Surrogate-model predictions

ML-r²SCAN+rVV10 gives Fm3̄m copper(111) deposited on Fm3̄m aluminum(110) a work of separation of 2.7 J m⁻².
ML-r²SCAN+rVV10 gives P6₃/mmc AuSn(0001) deposited on P6₃/mcm Zr₅Al₃C(0001) a work of separation of 3.2 J m⁻².
ML-r²SCAN+rVV10 gives Pm-3m FeNi3(100) on Cmcm TiSi2(010) a work of separation of 6.1 J m⁻².
ML-r²SCAN+rVV10 predicts that I4₁md niobium arsenide (001) deposited on Pnma calcium titanate (010) (remark: this method failed a lab check: work of separation) has a work of separation of 2.7 J m⁻².